A fitted model's guesses for real and hypothetical materials (not first-principles results)

formula & method & valence offset (film less substrate) [eV] \\
\hline
F-43m InSb(100) on P4mm PbTiO3(100) & ML-r2SCAN+rVV10 with HSE06 band edges & 2.43 \\